compound  theory  remark  Schottky barrier height for electrons [eV]
Er3Si5 deposited on GaN(000-1)  ML-r2SCAN with HSE06 band edges  this method failed a lab check; 4f levels left out  -0.04
ScCo deposited on AlN(0001)  ML-r2SCAN with HSE06 band edges  this method failed a lab check  2.58
InBi deposited on GaSb(100)  ML-r2SCAN with HSE06 band edges  this method failed a lab check  0.47
ScGe on ZnSe(110)  ML-r2SCAN with HSE06 band edges  this method failed a lab check  0.52
Sc deposited on 4H-SiC(0001)  ML-r2SCAN with HSE06 band edges  this method failed a lab check  1.34
Zr3Au deposited on InAlAs2(001)  ML-r2SCAN with HSE06 band edges  this method failed a lab check  0.39
TiOs deposited on Si(111), with segregated P  ML-r2SCAN with HSE06 band edges  this method failed a lab check  0.36
ScCu on InP(001)  ML-r2SCAN with HSE06 band edges  this method failed a lab check  0.09
IrSn deposited on Ge(111)  ML-r2SCAN with HSE06 band edges  this method failed a lab check  0.70
Pd5In3 on In2AsP(110)  ML-r2SCAN with HSE06 band edges  this method failed a lab check  0.00
Gd5Si3 on AlGaN2(10-10)  ML-r2SCAN with HSE06 band edges  this method failed a lab check; 4f levels left out  1.60
ScRh3 deposited on GaN(0001)  ML-r2SCAN with HSE06 band edges  this method failed a lab check  1.45
Ni on 6H-SiC(0001)  ML-r2SCAN with HSE06 band edges  this method failed a lab check  1.44
ZrB12 deposited on ZnO(0001)  ML-r2SCAN with HSE06 band edges  this method failed a lab check  -0.77
VPt3 deposited on AlN(10-10)  ML-r2SCAN with HSE06 band edges  this method failed a lab check  3.00
AuCu3 on H-terminated diamond(001)  ML-r2SCAN with HSE06 band edges  this method failed a lab check  4.91